Machine-learning estimates, not calculations

At the ML-HSE06 level, P migration by the interstitial mechanism in BeO [P63mc] (wurtzite, charge +1) shows a migration barrier of 1.64 eV.

According to ML-estimated r2SCAN, interstitial vanadium diffusion in cadmium(II) telluride (CdTe) [F-43m] (zinc-blende, charge state 0) has a migration barrier of 0.77 eV.

At the estimated r2SCAN level, migration of the La<sub>Si</sub>–V<sub>Si</sub> pair in elemental silicon (Si) [Fd-3m] (diamond-cubic, charge state -1) shows a migration barrier of 2.64 eV.

At the estimated r2SCAN level, Al<sub>i</sub> migration in ordered Hf<sub>0.5</sub>Zr<sub>0.5</sub>O<sub>2</sub> [Pc] (ordered ferroelectric, charge state +1) shows a migration barrier of 2.02 eV.

According to ML-r2SCAN, Te migration by the vacancy mechanism in Ge [Fd-3m] (diamond-cubic, on Ge's site, paired with a vacancy of Ge, charge -1) has a migration barrier of 1.08 eV.

At the ML-predicted HSE06 level, Sc<sub>i</sub> migration in zinc(II) selenide (ZnSe) [F-43m] (zinc-blende, charge state +3) shows a migration barrier of 1.35 eV.

According to estimated r2SCAN, Zr<sub>i</sub> migration in lithium metatantalate (LiTaO<sub>3</sub>) [R3c] (rhombohedral, charge state +4) has a migration barrier of 3.11 eV.

At the ML-r2SCAN level, Si<sub>i</sub> migration in boron monoarsenide (BAs) [F-43m] (zinc-blende, charge state -2) shows a migration barrier of 1.47 eV.

At the surrogate r2SCAN level, Pd migration by the interstitial mechanism in Si3N4 [P63/m] (β-phase, charge +2) shows a migration barrier of 0.39 eV.

According to ML-estimated r2SCAN, migration of the K<sub>C</sub>–V<sub>C</sub> pair in carbon (C) [Fd-3m] (diamond-cubic, charge state -1) has a migration barrier of 8.31 eV.

According to surrogate HSE06, B<sub>i</sub> migration in hafnium dioxide (HfO<sub>2</sub>) [Pca2<sub>1</sub>] (polar orthorhombic, charge state -3) has a migration barrier of 1.43 eV.

At the ML-estimated r2SCAN level, N<sub>i</sub> migration in indium(III) phosphide (InP) [F-43m] (zinc-blende, charge state -3) shows a migration barrier of 1.65 eV.